Estimates for ideal, clean interfaces

[ML-r2SCAN+rVV10] Zr2N2S (0001) [P63/mmc]/Ag2BaS2 (0001) [P-3m1] interface: ideal work of separation = 0.81 J/m2
[ML-r2SCAN+rVV10] NdMg2 (111) [Fd-3m]/6H silicon carbide (0001)B interface (remark: this method failed a lab check: work of separation): ideal work of separation = 3.83 J/m2
[ML-r2SCAN+rVV10] R-3m NaYS2(0001) on R-3m Th3N4(0001): ideal work of separation = 0.55 J/m2
[ML-r2SCAN+rVV10] magnesium titanate (01-12) [R-3]/gallium fluoride (01-12) [R-3c] interface: ideal work of separation = 2.02 J/m2
[ML-r2SCAN+rVV10] Cmcm TiSi2(001) on Pnnm OsSb2(101) (remark: this method failed a lab check: work of separation): ideal work of separation = 2.19 J/m2
[ML-r2SCAN+rVV10] Zr2Ni (211) [I4/mcm]/niobium phosphide (001) [I41md] interface: ideal work of separation = 4.03 J/m2
[ML-r2SCAN+rVV10] R-3m HgIn(11-20) on C2/m Ni3Sn4(100): ideal work of separation = 2.09 J/m2
[ML-r2SCAN+rVV10] R-3m Bi4Se3(0001) on P63/mmc CuS(0001): ideal work of separation = 0.69 J/m2
[ML-r2SCAN+rVV10] magnesium carbonate (10−14) with a molybdenum (110) overlayer (remark: this method failed a lab check: a work of adhesion's change between two substrates): ideal work of separation = 0.75 J/m2
[ML-r2SCAN+rVV10] Y4C5 (010) [Pbam]/TaNi2 (112) [I4/mmm] interface: ideal work of separation = 3.56 J/m2
[ML-r2SCAN+rVV10] titanium disilicide (021) [Cmcm]/strontium cyanamide (11-20) [R-3m] interface (remark: this method failed a lab check: work of separation): ideal work of separation = 0.94 J/m2
[ML-r2SCAN+rVV10] dinickel silicide (100) [Pnma]/sodium tetrafluoroaluminate (010) [Cmcm] interface (remark: this method failed a lab check: work of separation): ideal work of separation = 0.49 J/m2
[ML-r2SCAN+rVV10] Fm-3m Al(110) on R-3m Cs2O(0001) (remark: this method failed a lab check: work of separation): ideal work of separation = 0.35 J/m2
[ML-r2SCAN+rVV10] P-6m2 MoC(10-10) on I4/mcm Mo5Si3(110): ideal work of separation = 4.77 J/m2
[ML-r2SCAN+rVV10] CZTS (001) [I-4]/sodium pentasulfide (011) [Pnma] interface: ideal work of separation = 0.49 J/m2
[ML-r2SCAN+rVV10] lanthanum oxyfluoride (100) [P4/nmm]/calcium pyroniobate (110) [Fd-3m] interface: ideal work of separation = 1.09 J/m2
[ML-r2SCAN+rVV10] C2/m As2Te3(001) on R-3c PrAlO3(01-12): ideal work of separation = 0.71 J/m2
[ML-r2SCAN+rVV10] titanium disilicide (010) [Fddd]/lithium cobalt oxide (0001) [R-3m] interface (remark: this method failed a lab check: work of separation): ideal work of separation = 0.69 J/m2
[ML-r2SCAN+rVV10] polar orthorhombic hafnia-type zirconia (100) with a rhenium (0001) overlayer (remark: this method failed a lab check: a work of adhesion's change between two substrates): ideal work of separation = 1.82 J/m2
[ML-r2SCAN+rVV10] iron palladium (101) [P4/mmm]/Ga4GeO8 (20-1) [C2/m] interface (remark: this method failed a lab check: work of separation): ideal work of separation = 0.77 J/m2
[ML-r2SCAN+rVV10] Fm-3m Co2MnGe(110) on Fd-3m ZnAl2S4(110) (remark: this method failed a lab check: work of separation): ideal work of separation = 1.39 J/m2
[ML-r2SCAN+rVV10] Im-3m Na(110) on Fm-3m Co2FeGa(100): ideal work of separation = 1.6 J/m2
[ML-r2SCAN+rVV10] magnesium tantalate (100) [P42/mnm]/Na2PtO2 (010) [Immm] interface: ideal work of separation = 0.85 J/m2
[ML-r2SCAN+rVV10] BaB2Se6 (001) [Cmce]/scandium fluoride (110) [Pm-3m] interface: ideal work of separation = 0.5 J/m2